# Approximate values from a learned model for real and hypothetical materials

| Compound | Space group | Method | Result |
|---|---|---|---|
| SrAg<sub>5</sub>(10-10) (P6/mmm)/InAs(110) (F-43m) interface | - | ML-r2SCAN+rVV10 | interface dipole -1.03 eV |
| Ba<sub>2</sub>Sr<sub>3</sub>Ca<sub>5</sub>H<sub>5</sub>N<sub>5</sub> | R3m | ML-HSE06 | electronic polarizability 42.2 Å³ per formula unit |